Machine-learning estimates, not calculations

## c-Si, Ni_i–V_Si pair
ML-hybrid DFT (HSE06) results
E_bind for V_Si′′ + Ni_i^× ⇌ (V_Si–Ni_i)′′ (energy released on pairing): 1.5 eV

## 4H-SiC, Se_Si–F_C pair
ML-predicted hybrid DFT (HSE06) results
E_bind for F_C^• + Se_Si^• ⇌ (F_C–Se_Si)^•• (energy released on pairing): 1.69 eV

## m-HfO2, O_Hf–Fe_Hf pair
ML-estimated hybrid DFT (HSE06) results
E_bind for neutral defects (energy released on pairing): 0.89 eV

## α-Al2O3, Al_i–Be_Al pair
ML-estimated hybrid DFT (HSE06) results
E_bind for neutral defects (energy released on pairing): 8.56 eV